| Compound | Space group | System | Method | Remark | Result |
|---|---|---|---|---|---|
| Al20 Pr1 V2 | Fd-3m | - | ML-DFT-r2SCAN | - | formation energy -0.20 eV per atom |
| BaSn$_{0.75}$Ge$_{0.25}$O$_{3}$–Ba$_{0.5}$Sr$_{0.5}$Sn$_{0.75}$Ge$_{0.25}$O$_{3}$ heterointerface, pseudomorphic on PbSnO$_{3}$(001) | - | - | an ML model of a dielectric-dependent hybrid+SOC | this method failed a lab check | VBO (first layer − the second layer) 0.06 eV |
| As2 Ca2 Zn1 (110) surface | Cmc2$_{1}$ | from the bulk band edges | ML-DFT-HSE06 | - | valence band maximum below the vacuum level 3.61 eV |
| Al8 Nd2 O15 | P2/c | - | ML-DFT-r2SCAN | - | m$_{e}$* 0.61 mₑ |